Surrogate-model predictions for materials that may not exist (not first-principles results):

Compound	Functional	Remark	Result
AuCu3 on GaAs(110)	ML-r2SCAN with HSE06 band edges	this method failed a lab check	barrier height Φ_Bn 0.73 eV
melt-quenched amorphous GeO2-Ta2O5-Al2O3 (molar ratio 63:22.6:14.4)	ML-r2SCAN+rVV10	a learned potential made the glass	dens. 5.09 g/cm³
melt-quenched amorphous Ge45Te30Se19Si6	ML-r2SCAN+rVV10	a learned potential made the glass	Young's modulus 29.9 GPa
melt-quenched amorphous Te79Sr13As8	ML-r2SCAN+rVV10	a learned potential made the glass	Young's modulus 20.9 GPa